README: all listed values are machine-learned estimates of what the stated method would give and should not be cited as calculations or measurements. Some random noise has been added.

Within the ML-estimated DFT-HSE06 approximation, the interstitial detachment energy (cost of moving the added interstitial far from the cluster, all species neutral) for an interstitial Zn atom attached to the CV complex in germanium (Ge) takes the value about 5.3 eV.
Density functional theory with ML-estimated DFT-HSE06 puts the binding energy (positive if they attract) (between neutral defects) for an Au–Cl defect pair (Au<sub>Ge</sub>–Cl<sub>Ge</sub>) in Ge at 1.5 eV.
ML-estimated DFT-HSE06 | Al at an interstitial site neighboring C incorporated on the Si sublattice in zinc-blende SiGe (modeled as an ordered alloy) | Eb for neutral pair from neutral constituents (isolated defects minus complex) | about 0.9 eV
The binding energy of the added interstitial that ML-estimated DFT-HSE06 assigns to Fe at an interstitial site added to a vacancy with four Mg on neighbouring lattice sites in silicon (remark: all defects neutral) is about 2.3 eV.
For a defect pair of Si-site Au and Ge-site N in zinc blende Si0.5Ge0.5 (F-43m, no. 216, ordered alloy phase), the ML-estimated DFT-HSE06 binding energy Eb (neutral defects, positive means attraction) is 2.1 eV.
Result for the Nb_Ge–Ag_i pair in zinc-blende SiGe (ordered alloy), ML-estimated DFT-HSE06 level, binding energy (isolated defects minus complex) for neutral pair from neutral constituents: 2.4 eV.
Next is an As–Zn defect pair (As_Si–Zn_Si) in diamond cubic elemental silicon (Fd-3m, No. 227), where ML-estimated DFT-HSE06 puts the binding energy (positive if they attract) (between neutral defects) at about 2.0 eV.
Question: For Ca on Ge's site next to interstitial Sc in zinc-blende SiGe (F-43m, an ordered alloy), what is the E_bind for neutral defects (> 0 is attractive) in ML-estimated DFT-HSE06? Answer: 2.8 eV.
